Machine-learning estimates, not calculations

| crystal | case | functional | migration barrier [eV] |
|---|---|---|---|
| zinc-blende boron nitride | Ru_i diffusion, net charge 0 | ML-estimated HSE06 hybrid DFT | 1.98 |
| 4H-carborundum | vacancy-mediated In diffusion on the Si sublattice, net charge 0 | ML-HSE06 hybrid DFT | 6.24 |
| fluorite-type nickel disilicide | vacancy-mediated Mo diffusion on the Si sublattice | ML-estimated r2SCAN meta-GGA | 1.93 |
| rutile titanium(IV) oxide | As_i diffusion, triply positive | ML-predicted r2SCAN meta-GGA | 1.38 |
| elemental silicon | vacancy-mediated Hf diffusion on the Si sublattice, doubly positive | estimated HSE06 hybrid DFT | 2.14 |
| β-gallium sesquioxide | vacancy-mediated P diffusion on the O sublattice, singly negative | estimated HSE06 hybrid DFT | 3.87 |
| zinc monoselenide | Fe_i diffusion, net charge 0 | surrogate r2SCAN meta-GGA | 0.52 |
| gallium mononitride | Cr_i diffusion, singly positive | ML-predicted HSE06 hybrid DFT | 1.46 |